Rh6Zn2Si (Ibam, No. 72) by ML-DFT-r2SCAN -> bulk modulus B 221 GPa
RhCu2 (P-3m1, No. 164) by ML-DFT-r2SCAN -> bulk modulus B 199 GPa